# Output of a DFT surrogate for possibly hypothetical materials

ZrW2 on GaN(000-1) by ML-r2SCAN with HSE06 band edges (remark: this method failed a lab check) -> hole barrier 2.69 eV
non-crystalline (HfO$_{2}$)$_{0.524}$(Nb$_{2}$O$_{5}$)$_{0.19}$(SiO$_{2}$)$_{0.286}$ by ML-r2SCAN+rVV10 (remark: a learned potential made the glass) -> mean coordination of the cations 5.46
K$_{2}$Ti$_{4}$H$_{3}$F$_{21}$ (space group P$\bar{1}$) by ML-DFT-r2SCAN -> electron density of states mass 26.5 m_e
Sn6PSe3S2 (space group C2/m) by ML-r2SCAN+rVV10 -> elastic constant (C11) 96 GPa
BaZnAs$_{2}$O$_{7}$ (space group Pnma), at T = 300 K by ML-DFT-r2SCAN -> median speed (heat carriers) 2.07 km/s
film of cubic ZrN(100) on orthorhombic Si$_{2}$CN$_{4}$(100) by ML-r2SCAN+rVV10 with HSE06 band edges (remark: this method failed a lab check) -> hole barrier 3.23 eV
ZrTiZnNi$_{2}$IrPt$_{2}$ (space group Cmmm) by ML-DFT-r2SCAN -> formation energy with spin-orbit coupling -0.71 eV/atom
La2In8Ga (space group P4/mmm) by ML-DFT-r2SCAN -> absorption of a small sphere in water (400 to 700 nm) 14.3 μm²/μm³